These calculated values have been blurred a little, so none is exact

According to approximate HSE, the Al_Hf–Sr_Hf center in orthorhombic hafnium oxide HfO2 (No. 29) (remark: the host may rearrange around Al_Hf–Sr_Hf(0); the host may rearrange around Al_Hf–Sr_Hf(-1)) has a charge-state transition level (-/0) under the CBM of 5.16 eV.